| Formula | Symmetry | Method | Result |
|---|---|---|---|
| Cs2Rb2ZnCdSiSn | Pm, #6 | ML-r²SCAN | electron effective mass m* 0.68 m_0 |
| Ca3Zn8Ag | R3m, #160 | ML-r²SCAN | Drude plasma energy ħΩ_p 4.38 eV |